Surrogate-model predictions

| compound | method | remark | W_sep [J m⁻²] |
|---|---|---|---|
| rhombohedral LaCuO₂(112̄0)/tetragonal BaTiO₃(210) junction | ML-r2SCAN+rVV10 | - | 1.15 |
| Fm-3m Pb(100) on Fm-3m Au(111) | ML-r2SCAN+rVV10 | - | 1.61 |
| cubic TiRe(100)/cubic Pb(110) junction | ML-r2SCAN+rVV10 | - | 2.67 |
| cubic TaN(100)/tetragonal CaO₂(001) junction | ML-r2SCAN+rVV10 | this method failed a lab check: work of separation | 2.6 |
| tetragonal NbRu(101)/cubic InAs(100) junction | ML-r2SCAN+rVV10 | this method failed a lab check: work of separation | 2.66 |
| cubic YB₁₂(111)/tetragonal FePt(001) junction | ML-r2SCAN+rVV10 | - | 6.16 |
| orthorhombic ZrGe(010)/cubic FeNi₃(100) junction | ML-r2SCAN+rVV10 | - | 3.94 |
| P-6m2 MoP(10-10) on Pnma Sr2Si(100) | ML-r2SCAN+rVV10 | this method failed a lab check: work of separation | 1.65 |
| cubic Fe₃Si(111)/cubic Mo₃Si(100) junction | ML-r2SCAN+rVV10 | - | 4.74 |
| tetragonal CaO₂(001)/orthorhombic K₂Se₃(010) junction | ML-r2SCAN+rVV10 | - | 0.49 |
| orthorhombic ScAlO₃(100)/cubic Gd₂Ti₂O₇(110) junction | ML-r2SCAN+rVV10 | - | 1.29 |
| cubic PaN(100)/hexagonal ScB₂(101̄1) junction | ML-r2SCAN+rVV10 | - | 1.95 |